Approximate values: calculated results with some random noise added.

The electron barrier from the first layer into the second for the GaN/AlxGa1−xN (x = 0.3125) interface on a (0001) GaN substrate, according to approximate HSE06 + spin-orbit coupling, is 0.5 eV.
Approximate r2SCAN+rVV10 with HSE06 band edges puts the hole barrier for the trigonal Ag2F (01-11)/cubic BP (110) contact (remark: this method failed a lab check: a barrier's change between two metals on one substrate) at 0.47 eV.
For a Sc_Hf-H_i pair in ordered Hf0.5Zr0.5O2 (Pc, long-range-ordered alloy), approximate DFT-r2SCAN gives the binding energy (positive if they attract) (Sc_Hf(-1) + H_i(-1) → Sc_Hf–H_i(-2)) as 0.19 eV.
We report the approximate r2SCAN+rVV10 with HSE06 band edges conduction offset (film less substrate) for the rhombohedral LaCuO2 (01-12)/hexagonal WS2 (0001) heterojunction as about 2.2 eV.
Approximate DFT-r2SCAN | the Ge-for-Ga or Ge-for-In substitution at the heterointerface of In0.5Ga0.5As on (001)-oriented InP (0.72×10¹⁴ cm⁻²) | segregation energy (from the interior of In0.5Ga0.5As) | 0.06 eV
For Ta migration by the interstitial mechanism in HfO2 (Pca21, polar orthorhombic, charge +5), we find the approximate DFT-r2SCAN upper bound on the migration barrier (within the (0 1 0) plane) to be 3.22 eV.
Method: approximate HSE06 + spin-orbit coupling; property: electron barrier from the first layer into the second; structure: the AlxGa1−xAs (x = 0.8125)/InxGa1−xP (x = 0.3125) interface on a (001) Al0.1875Ga0.8125As substrate; value: about 0.1 eV.
For Im-3m Ta(110) on I-42d CdGeAs2(110) (remark: this method failed a lab check: work of separation), the approximate r2SCAN+rVV10 work of separation is about 2.9 J/m².
Approximate DFT-r2SCAN segregation energy at the deepest site for Al with Au in solid solution (750 K): about -0.42 eV.
In this work, the shift of the electron barrier for Sb for Si in plane 1 (site 1, with 4 Si as neighbours) at a contact of amorphous Pt0.50Si0.50 on Si, sample 1 at the approximate r2SCAN (VASP, unrelaxed, k points: 4, spin orbit: False) level is -0.21 eV.
Question: For the Al-for-Ga or Al-for-In substitution at the heterointerface of In0.5Ga0.5As on (001)-oriented InP (1.43×10¹⁴ cm⁻²), what is the segregation energy (from the interior of InP) in approximate DFT-HSE06? Answer: about 0.0 eV.
For diffusion of Nb-site Mn via Nb vacancies in Nb (Im-3m, bcc), the approximate DFT-r2SCAN solute-vacancy binding energy (positive if they attract) is 0.21 eV.
The entry for a Nb_Mo-O_S pair in 2H-MoS2 records the approximate DFT-HSE06 binding energy (positive if they attract) (between neutral defects) as -0.4 eV.
Approximate DFT-r2SCAN | C in place of Ge or Si at the interface of Si0.5Ge0.5 on Si(110) (1.19×10¹⁴ per cm²) (remark: the alloy is an ordered stand-in) | energy relative to the main interface site (in place of Si, in the interior of Si) | about 0.08 eV
